ML-r2SCAN predicts that Cu-doped Ti at 400 K has a free energy of solute segregation to grain boundaries of -0.4 eV.
ML-r2SCAN predicts that Se-doped Co at 550 K has a free energy of solute segregation to grain boundaries of -0.8 eV.
ML-r2SCAN gives Cu-doped Rh at 850 K a free energy of solute segregation to grain boundaries of -0.2 eV.
ML-r2SCAN gives Ru-doped Al at 400 K a free energy of solute segregation to grain boundaries of -0.5 eV.
ML-r2SCAN gives Ti-doped Pt at 600 K a free energy of solute segregation to grain boundaries of 0.0 eV.
ML-r2SCAN gives Zn in Rh at 700 K a free energy of solute segregation to grain boundaries of -0.2 eV.
ML-r2SCAN predicts that Mo-doped Ru at 550 K has a free energy of solute segregation to grain boundaries of -0.2 eV.
ML-r2SCAN predicts that Fe-doped Au at 600 K has a free energy of solute segregation to grain boundaries of -0.1 eV.
ML-r2SCAN gives Au in Ir at 600 K a free energy of solute segregation to grain boundaries of -0.7 eV.
ML-r2SCAN predicts that C in Ru at 900 K has a free energy of solute segregation to grain boundaries of -1.0 eV.
ML-r2SCAN predicts that Ge-doped W at 900 K has a free energy of solute segregation to grain boundaries of -1.5 eV.
ML-r2SCAN predicts that Ga in Cu at 800 K has a free energy of solute segregation to grain boundaries of -0.2 eV.
ML-r2SCAN predicts that Br-doped Ag at 900 K has a free energy of solute segregation to grain boundaries of -0.5 eV.
ML-r2SCAN gives O solute in hcp Co at 900 K a free energy of solute segregation to grain boundaries of -0.8 eV.
ML-r2SCAN predicts that F-doped Ag at 600 K has a free energy of solute segregation to grain boundaries of -0.6 eV.
ML-r2SCAN gives O-doped Al at 400 K a free energy of solute segregation to grain boundaries of -0.4 eV.
ML-r2SCAN predicts that Mn-doped Pt at 500 K has a free energy of solute segregation to grain boundaries of 0.1 eV.
ML-r2SCAN predicts that S-doped Ta at 750 K has a free energy of solute segregation to grain boundaries of -2.3 eV.
ML-r2SCAN predicts that Cl in Al at 800 K has a free energy of solute segregation to grain boundaries of -1.4 eV.
ML-r2SCAN gives Au-doped Al at 400 K a free energy of solute segregation to grain boundaries of -0.5 eV.
ML-r2SCAN gives Sr-doped Pd at 500 K a free energy of solute segregation to grain boundaries of -1.1 eV.
ML-r2SCAN gives Ga-doped Cu at 850 K a free energy of solute segregation to grain boundaries of -0.2 eV.
ML-r2SCAN gives Te-doped Cu at 700 K a free energy of solute segregation to grain boundaries of -0.9 eV.
ML-r2SCAN predicts that Sn-doped Ti at 650 K has a free energy of solute segregation to grain boundaries of -0.2 eV.
ML-r2SCAN gives Re in Cu at 750 K a free energy of solute segregation to grain boundaries of -0.3 eV.
ML-r2SCAN gives Fe-doped Ag at 650 K a free energy of solute segregation to grain boundaries of -0.1 eV.
ML-r2SCAN predicts that Mo-doped Ni at 550 K has a free energy of solute segregation to grain boundaries of -0.3 eV.
ML-r2SCAN predicts that O-doped Mo at 550 K has a free energy of solute segregation to grain boundaries of -2.7 eV.
ML-r2SCAN predicts that P-doped Al at 500 K has a free energy of solute segregation to grain boundaries of -0.6 eV.
ML-r2SCAN predicts that Pd-doped Rh at 750 K has a free energy of solute segregation to grain boundaries of -0.2 eV.
ML-r2SCAN gives Zr solute in hcp Co at 800 K a free energy of solute segregation to grain boundaries of -0.9 eV.
ML-r2SCAN gives Tl-doped Ni at 750 K a free energy of solute segregation to grain boundaries of -1.0 eV.